Surrogate-model predictions

At the estimated hybrid DFT (HSE06) level, a complex of a Ga atom occupying a Si lattice site and a Lu atom occupying a Si lattice site in quartz (silica) (space group P3221) (remark: shallow levels aren't counted) shows a (2−/−) CTL above the VBM of 3.62 eV. According to ML-estimated hybrid DFT (HSE06), a complex of an As atom occupying an In lattice site and interstitial F in bixbyite indium oxide (remark: shallow levels aren't counted) has a (−/+) CTL above the VBM of 2.58 eV. According to ML-predicted hybrid DFT (HSE06), a complex of a F atom occupying an O lattice site and a Ta atom occupying a La lattice site in rhombohedral lanthanum aluminate (remark: shallow levels aren't counted) has a (0/+) CTL above the VBM of 4.92 eV. At the ML-hybrid DFT (HSE06) level, a complex of a Cu atom occupying a Zn lattice site and a Te atom occupying an O lattice site in B4 zinc oxide (remark: shallow levels aren't counted) shows an acceptor ionization energy (−/0) of 2.5 eV. According to ML-hybrid DFT (HSE06), Al on Zr's site next to Ta on Zr's site in monoclinic ZrO2 (space group P21/c) (remark: shallow levels aren't counted) has a (0/+) CTL above the VBM of 0.71 eV. According to ML-predicted hybrid DFT (HSE06), Zn on Ga's site next to interstitial F in β-Ga2O3 (space group C2/m) (remark: shallow levels aren't counted) has a (2−/−) CTL above the VBM of 1.9 eV. According to ML-hybrid DFT (HSE06), Ca on Ga's site next to Sc on Ga's site in wurtzite GaN (space group P63mc) (remark: shallow levels aren't counted) has a (0/+) CTL above the VBM of 0.07 eV. According to ML-predicted hybrid DFT (HSE06), K on C's site next to a vacancy of C in 4H-SiC (space group P63mc) (remark: shallow levels aren't counted) has a (2−/−) CTL above the VBM of 2.85 eV. At the ML-predicted hybrid DFT (HSE06) level, Mg on Al's site next to Na on Al's site in α-Al2O3 (space group R-3c) (remark: shallow levels aren't counted) shows a (3−/2−) CTL above the VBM of 2.37 eV. At the ML-estimated hybrid DFT (HSE06) level, a complex of an As atom occupying an Y lattice site and a C atom occupying an Y lattice site in cubic yttrium oxide (space group Ia-3) (remark: shallow levels aren't counted) shows a (−/+) CTL above the VBM of 3.87 eV. According to estimated hybrid DFT (HSE06), a complex of a Be atom occupying a Hf lattice site and interstitial Ni in monoclinic hafnium oxide (space group P21/c) (remark: shallow levels aren't counted) has an acceptor ionization energy (−/0) of 2.94 eV. According to ML-predicted hybrid DFT (HSE06), La on Sn's site next to Zr on Sn's site in α-SnO (space group P4/nmm) (remark: shallow levels aren't counted) has a (−/+) CTL above the VBM of 0.39 eV. At the ML-predicted hybrid DFT (HSE06) level, a complex of an Al atom occupying a Hf lattice site and a Cu atom occupying a Si lattice site in hafnon (hafnium silicate) (remark: shallow levels aren't counted) shows a (0/+) CTL above the VBM of 0.36 eV. According to ML-estimated hybrid DFT (HSE06), Sr on Ge's site next to interstitial Cl in diamond-cubic Ge (space group Fd-3m) (remark: shallow levels aren't counted) has an acceptor ionization energy (−/0) of 0.37 eV. At the surrogate hybrid DFT (HSE06) level, a complex of substitutional Bi and substitutional Na in carbon (space group Fd-3m) (remark: shallow levels aren't counted) shows a (2−/−) CTL above the VBM of 3.57 eV. According to estimated hybrid DFT (HSE06), a complex of a C atom occupying a Ge lattice site and a Ge monovacancy in rutile germanium dioxide (space group P42/mnm) (remark: shallow levels aren't counted) has a (3−/2−) CTL above the VBM of 1.75 eV. At the estimated hybrid DFT (HSE06) level, a complex of a Fe atom occupying an Al lattice site and a Sc atom occupying an Al lattice site in w-aluminum nitride (remark: shallow levels aren't counted) shows a (0/+) CTL above the VBM of 0.49 eV. At the ML-predicted hybrid DFT (HSE06) level, a complex of a P atom occupying a S lattice site and interstitial O in 2H-molybdenum disulfide (space group P63/mmc) (remark: shallow levels aren't counted) shows a (0/+) CTL above the VBM of 0.06 eV. At the estimated hybrid DFT (HSE06) level, a complex of a C atom occupying an As lattice site and interstitial Cl in cubic boron arsenide (remark: shallow levels aren't counted) shows an acceptor ionization energy (−/0) of 1.53 eV. According to surrogate hybrid DFT (HSE06), Li on Ti's site next to a vacancy of Ti in anatase TiO2 (space group I41/amd) (remark: shallow levels aren't counted) has a (3−/−) CTL above the VBM of 1.72 eV. At the estimated hybrid DFT (HSE06) level, a complex of a B atom occupying a Ca lattice site and the F self-interstitial in fluorite calcium fluoride (remark: shallow levels aren't counted) shows a (0/+) CTL above the VBM of 1.49 eV. At the ML-hybrid DFT (HSE06) level, a complex of a Cu atom occupying an In lattice site and a Se atom occupying a P lattice site in ZB indium phosphide (remark: shallow levels aren't counted) shows an acceptor ionization energy (−/0) of 0.18 eV. According to ML-estimated hybrid DFT (HSE06), a complex of a Mg atom occupying a B lattice site and a Na atom occupying a B lattice site in zinc blende boron nitride (remark: shallow levels aren't counted) has an acceptor ionization energy (−/0) of 1.23 eV. At the ML-hybrid DFT (HSE06) level, a complex of an Al atom occupying a Si lattice site and a Ga atom occupying a N lattice site in β-silicon nitride (space group P63/m) (remark: shallow levels aren't counted) shows a (2+/3+) CTL above the VBM of 0.84 eV. According to ML-estimated hybrid DFT (HSE06), a complex of a Fe atom occupying a Ti lattice site and a Nb atom occupying a Sr lattice site in tetragonal strontium titanate (remark: shallow levels aren't counted) has a (2+/3+) CTL above the VBM of 0.8 eV. According to estimated hybrid DFT (HSE06), a complex of a Te monovacancy and interstitial Mn in zinc telluride (space group F-43m) (remark: shallow levels aren't counted) has a (0/+) CTL above the VBM of 1.61 eV. According to ML-predicted hybrid DFT (HSE06), In on Al's site next to W on Al's site in zinc-blende AlAs (space group F-43m) (remark: shallow levels aren't counted) has an acceptor ionization energy (−/0) of 1.92 eV. At the ML-hybrid DFT (HSE06) level, a complex of interstitial H and interstitial Mn in HZO (space group Pc) (ordered alloy) (remark: shallow levels aren't counted) shows a (2+/3+) CTL above the VBM of 2.52 eV. At the ML-predicted hybrid DFT (HSE06) level, a complex of an Ag atom occupying a Ga lattice site and an As monovacancy in zinc blende gallium arsenide (remark: shallow levels aren't counted) shows a (−/+) CTL above the VBM of 0.49 eV. At the estimated hybrid DFT (HSE06) level, a complex of a Ti atom occupying a W lattice site and interstitial Ni in tungstenite (tungsten disulfide) (space group P63/mmc) (remark: shallow levels aren't counted) shows an acceptor ionization energy (−/0) of 0.34 eV. At the ML-estimated hybrid DFT (HSE06) level, Zr on Be's site next to interstitial Fe in wurtzite BeO (space group P63mc) (remark: shallow levels aren't counted) shows a (+/2+) CTL above the VBM of 5.68 eV.